Machine-learning estimates, not calculations

We ran ML-hybrid DFT (HSE06) on Mg on Zr's site next to a vacancy of Zr in monoclinic ZrO2 [P21/c] (remark: shallow levels aren't counted) and found that its transition level below conduction band (-2/-4) is 2.98 eV.
When the vanadium interstitial next to Al replacing Si in 4H-SiC is calculated with ML-estimated hybrid DFT (HSE06) (remark: shallow levels aren't counted), the transition level below conduction band (0/-1) is 0.3 eV.